Provenance: each value below was estimated by a machine-learned model emulating the named method, and none was calculated or measured. Some random noise has been added.

For reference, the ML-estimated HSE06 defect binding energy (pair and separate parts all uncharged, positive means bound) for the first-neighbour pair formed by the Fe_Si substitutional defect and Zn occupying one Si site in SiC (P63mc) is 1.2 eV.
Our ML-estimated HSE06 estimate of the binding energy (energy released when two neutral defects form a neutral pair) for Si substituting for O in the first coordination shell of the Ag-on-Zr substitution in ZrO2 is 5.10 eV.
If ML-estimated HSE06 is used for the Cr_Si substitutional defect directly beside the Cl interstitial in 3C-SiC (remark: all defects neutral), the resulting pairwise binding energy is about 2.1 eV.
Within the ML-estimated HSE06 approximation, the complex binding energy (sum of the two neutral formation energies minus that of the neutral pair) for monolayer WS2 with the N_S substitutional defect sitting right next to the Ta-on-W substitution takes the value 0.93 eV.
The ML-estimated HSE06 value of the neutral-pair binding energy for a vacancy on the S sublattice and Ti occupying one W site in adjacent positions in the bulk 2H-WS2 lattice is about 0.7 eV.
Entry for Hf at a site normally held by Si directly beside the Si vacancy in 4H-SiC: ML-estimated HSE06 binding energy (neutral pair relative to its separate neutral parts, positive if bound) = 0.2 eV.
Based on ML-estimated HSE06, the neutral complex binding energy for C substituting for Sc immediately neighbouring the Cd_Sc substitutional defect in bixbyite Sc2O3 is estimated at 4.4 eV.
Modelling B at a site normally held by Ti and vanadium at a site normally held by Ti in adjacent positions in the tetragonal SrTiO3 lattice (remark: all defects neutral) with ML-estimated HSE06, one finds that the pair binding energy is about 3.25 eV.
Checked the ML-estimated HSE06 pairwise binding energy for a single Si atom replacing Ga as a nearest neighbour of a single Ta atom replacing Ga in GaP (F-43m) (remark: all defects neutral) and got about 0.81 eV.
ML-estimated HSE06 | the nearest-neighbour configuration of a single Nb atom replacing Al and a single W interstitial in wurtzite AlN | pair binding strength (energy by which the neutral pair lies below its separate neutral constituents) | 1.0 eV
Next is bixbyite In2O3 with Re occupying one In site sitting right next to the P_In substitutional defect, where ML-estimated HSE06 puts the neutral binding energy (referenced to the two isolated neutral defects, positive if pairing is favoured) at -0.5 eV.
At the ML-estimated HSE06 level, the binding energy (cost of moving the two defects far apart, all species neutral) for one N atom in an interstitial position immediately neighbouring one Ag atom in an interstitial position in Cu2O (Pn-3m) is about 2.90 eV.
What does ML-estimated HSE06 give for the defect-pair binding energy (all species neutral, positive for attraction) of C (Fd-3m) containing the Cl_C substitutional defect and one Mo atom in an interstitial position as nearest neighbours? about 2.71 eV.
This section concerns interstitial N and Ca occupying one Al site in adjacent positions in the α-Al2O3 lattice, whose binding energy (cost of moving the two defects far apart, all species neutral) in ML-estimated HSE06 is 0.8 eV.
We report the ML-estimated HSE06 defect-defect binding energy for the first-neighbour pair formed by Co substituting for Ga and a single Na atom replacing Ga in GaAs (remark: all defects neutral) as 0.4 eV.
The binding energy (separated minus paired, all defects neutral) that ML-estimated HSE06 assigns to the 1NN complex of an added Zr atom on top of the layer with As occupying one S site in monolayer WS2 is 2.6 eV.
The binding energy (separated minus paired, all defects neutral) that ML-estimated HSE06 assigns to Ti at a site normally held by W and Au occupying one W site on neighbouring sites in monolayer WSe2 is 0.97 eV.
